Machine-learning estimates, not calculations

Compound & Symmetry & Case & Functional & Remark & Result \\
\hline
polar orthorhombic HfO2 & - & K on Hf's site next to Sn on Hf's site & ML-HSE06 & shallow levels aren't counted & transition level above valence band (+1/0) 0.99 eV \\
zinc-blende SiGe & - & Ag in place of one Ge atom paired with Co replacing a Ge atom, an ordered alloy & ML-HSE06 & shallow levels aren't counted & thermodynamic charge transition level (-1/-2) from the valence band 0.88 eV \\
BN & F-43m & Sb atom occupying a B site paired with an extra, interstitial B atom & ML-predicted HSE06 & shallow levels aren't counted & -1/-2 level relative to the VBM 5.78 eV \\
alpha-Al2O3 & R-3c & nearest-neighbor pair of substitutional La on the Al sublattice and Ga in place of one Al atom & ML-estimated HSE06 & shallow levels aren't counted & transition level above valence band (0/-2) 7.32 eV \\
diamond & - & Te_C-C_i complex & surrogate HSE06 & shallow levels aren't counted & +2/+1 level, VBM-referenced 0.93 eV \\
InGaZnO4 & P2/m & Ag_Ga-Y_In pair, an ordered alloy & surrogate HSE06 & shallow levels aren't counted & transition level for +1/0 relative to the VBM 0.46 eV \\
wurtzite AlN & - & Be at an Al site next to Sr on the Al site & ML-estimated HSE06 & shallow levels aren't counted & transition level above valence band (+2/+1) 0.01 eV \\
hexagonal La2O3 & - & boron substituting for lanthanum next to zinc replacing a lanthanum atom & ML-estimated HSE06 & shallow levels aren't counted & ε(-3/-5) above the valence band maximum 5.01 eV \\